amorphous Ga74Ti10Al11Nb5 | ML-DFT (r2SCAN) (remark: a learned potential made the glass) | formation energy E<sub>f</sub>: -0.06 eV/atom
ZnTaF<sub>7</sub> in No. 141, substitutional silicon impurity at the zinc site | ML-hybrid DFT (HSE06) (remark: further charges may be stable) | (+/0) charge transition level above the VBM: 6.10 eV
AlGaN<sub>2</sub>(0001) with an AuPb<sub>2</sub> overlayer | ML-DFT (r2SCAN) | specific interfacial energy: 1.46 J m-2
AgV<sub>3</sub>(BaO<sub>4</sub>)<sub>6</sub> in No. 1 | ML-r2SCAN+U | effective mass (holes): 13.0 m_0
MgCdSi2Ag4S8 in I-4 | ML-hybrid DFT (HSE06) | ΔH<sub>f</sub>: -0.67 eV/atom
TaPd2 on Ge(111) | ML-r2SCAN with HSE06 band edges (remark: this method failed a lab check) | Schottky barrier height for electrons: 0.62 eV
HfCd<sub>7</sub>Bi<sub>15</sub>Se in No. 1, (10-1) face | ML-r2SCAN+rVV10 | γ<sub>surf</sub>: 0.42 J m-2
a-Ti<sub>0.6</sub>N<sub>0.4</sub>O<sub>2.2</sub>/GaN | ML-r2SCAN with hybrid band edges (remark: a learned potential made the glass; this method failed a lab check) | ΔE<sub>c</sub> (Ti<sub>0.6</sub>N<sub>0.4</sub>O<sub>2.2</sub> minus GaN): 0.95 eV
Zr(IO<sub>3</sub>)<sub>4</sub> in No. 85, 300 K | ML-DFT (r2SCAN) | isotopically pure lattice thermal conductivity: 1.52 W/m-K
CsBi5S8 in C2/m, Mg on Cs's site | ML-hybrid DFT (HSE06) (remark: further charges may be stable) | (+/0) charge transition level above the VBM: 1.62 eV
HfZrCo<sub>2</sub>Sb<sub>2</sub> in No. 6, 300 K | ML-DFT (r2SCAN) | isotopically pure lattice thermal conductivity: 15.9 W/m-K
ZnGa<sub>5</sub>Al<sub>6</sub> in No. 12, (112) face | ML-DFT (r2SCAN) | γ<sub>surf</sub>: 0.63 J m-2